Crystal; Space group; System; Functional; Remark; Result
VZrTaO6; P42nm; at 300 K; ML-r2SCAN+U; -; lattice thermal conductivity κ_pure of isotopically pure material 7.2 W m⁻¹ K⁻¹
Al2Ge2O7(010) surface; C2/c; -; ML-r2SCAN meta-GGA; -; valence band maximum below the vacuum level 7.94 eV
Zn11PtSr(131) surface; C2/m; -; ML-DFT (PBEsol); -; work function 3.92 eV
CoSr3ON2; P4/mmm; -; ML-r2SCAN meta-GGA; -; electronic contribution to the dielectric constant from r2SCAN 5.43
NiAl(110) on BeO(10−10); -; -; ML-r2SCAN+rVV10 with HSE06 band edges; -; electron Schottky barrier 5.12 eV
1L α-In2Se3 (tetrahedral In down) supported on Al(110); -; -; ML-r2SCAN+rVV10; -; work of separation without relaxation 0.71 J m-2
SrGe/β-Ga2O3(010) metal-semiconductor junction; -; -; ML-r2SCAN with HSE06 band edges; this method failed a lab check; electron Schottky barrier 0.14 eV
PdBaSe2(130) surface; Cmcm; -; ML-r2SCAN meta-GGA; -; surface energy 0.43 J m-2
TcCuO3(101) surface; P4/mmm; -; ML-r2SCAN meta-GGA; -; surface energy 1.09 J m-2
CrS2O8; P1; -; ML-r2SCAN+U; -; E_form -1.56 eV/atom
GaMnCoO4; P4122; at T = 300 K; ML-r2SCAN+U; -; lattice thermal conductivity κ_pure of isotopically pure material 15.5 W m⁻¹ K⁻¹
RbBr(100) on top of RbTmO2(0001); -; -; ML-r2SCAN+rVV10 with HSE06 band edges; 4f levels left out; barrier height for holes going from RbBr to RbTmO2 -4.12 eV
LaMnO(AsO4); P-1; -; ML-r2SCAN meta-GGA; -; modulus of elasticity in shear 34.7 GPa
In0.125Ga0.875As/In0.75Al0.125Ga0.125As0.0625P0.9375 on In0.1875Al0.0625Ga0.75As(001); -; -; ML-HSE06 + spin-orbit coupling; this method failed a lab check; barrier height for electrons going from In0.125Ga0.875As to In0.75Al0.125Ga0.125As0.0625P0.9375 0.24 eV
monolayer PtTe2 on Sn(101); -; -; ML-r2SCAN+rVV10 with HSE06 band edges; this method failed a lab check; electron Schottky barrier 0.70 eV
amorphous Co86Cu10Y4; -; -; ML-r2SCAN meta-GGA; a learned potential made the glass; formation energy relative to the pure elements 0.10 eV/atom
CdHgTe2; P-4m2; H interstitial defect; an ML model of the study of a defect (r2SCAN+rVV10, against HSE06's band edges); further charges may be stable; mid-gap defect formation energy in the most favourable chemical-potential limit 1.42 eV
Ni8GaCrTl3Sb3O24; P1; -; ML-r2SCAN+U; -; predicted electronic band gap 0.31 eV
Ag5ZnAl2; Pbam; -; ML-r2SCAN meta-GGA; -; modulus of elasticity in shear 30.5 GPa
danburite (CaSi2B2O8); -; (101) face; ML-r2SCAN meta-GGA; -; surface energy 0.93 J m-2
Hf2CuNi; Fm-3m; -; ML-r2SCAN meta-GGA; -; E_form -0.22 eV/atom
InGaB2O6; P21/m; -; ML-r2SCAN meta-GGA; without LO-TO splitting; highest optical phonon frequency at Γ 1344 cm^-1
crystalline Al on amorphous ZrO2 with 4.5 O/nm² between them; -; -; ML-r2SCAN meta-GGA; "a learned potential made the glass; this method failed a lab check"; Φ_m,eff 3.53 eV
In2Ga2Sr; C2/m; -; ML-PBEsol + spin-orbit coupling; -; electron-phonon resistivity at 300 K 32.4 uOhm cm
amorphous Ca71Ni15Zr14; -; -; ML-r2SCAN meta-GGA; "a learned potential made the glass; the modulus is about 15% above a fully relaxed glass's"; Young's modulus of elasticity 21.4 GPa
PdMgP(100) surface; F-43m; -; ML-r2SCAN meta-GGA; -; work function 4.31 eV
YNi3 on Si(110), with segregated Al; -; -; ML-r2SCAN with HSE06 band edges; this method failed a lab check; electron Schottky barrier 0.47 eV
radium carbonate(101) surface; Pnma; -; ML-r2SCAN meta-GGA; -; valence band maximum below the vacuum level 4.86 eV
AuOF; R-3; S on F's site; ML-HSE06 hybrid DFT; further charges may be stable; trap level E_t − E_v (0/+) 1.12 eV
pyrochlore gadolinium ruthenate(100) surface; -; from the bulk band edges; ML-HSE06 hybrid DFT; -; valence band maximum below the vacuum level 4.16 eV
titanium disilicide; Cmcm; Si–Ti antisite pair, charge: 0; ML-r2SCAN meta-GGA; -; ΔE for site exchange of a nearby atom pair 3.78 eV
AuCuMg2As2; Pm; neutral missing Au atom, at the Au-rich extreme; ML-r2SCAN meta-GGA; -; E_form 0.52 eV